Estimates, from a fitted model

Columns: ML-estimated direct bandgap [eV]; ML-estimated formation enthalpy [eV/atom]
Ge0.1Sn0.9Se (Pnma), 0.98, -0.43
AsAuO4, 3.20, -0.8
Ge0.67Sn0.33S, 1.44, -0.43
Cu0.5Ag0.5In5S8, 1.73, -0.68
titanium lead sulfide (TiPb2S6), 1.40, -0.69
Sr3Hf6SbN9, 1.34, -1.7
rubidium dysprosium zinc sulfide (RbDyZnS3), 3.65, -1.8
aluminum palladium oxide (Al2Pd2O5), 2.37, -2.2
Ta-Rh-Sn compound TaRhSn, 2.16, -0.51
strontium cadmium sulfide (Sr2CdS3), 3.50, -1.9
BiS0.46Se0.54I, 1.43, -0.38
silver indium iodide (Ag2InI5) (R-3m), 2.14, -0.49
Y3Ge6N11, 3.82, -0.75
Al0.85Ga1.15O3, 6.38, -2.8
KRbCuBi2Cl10, 2.53, -1.3
strontium zirconium copper oxide (SrZr4Cu3O12) (Im-3), 2.34, -2.9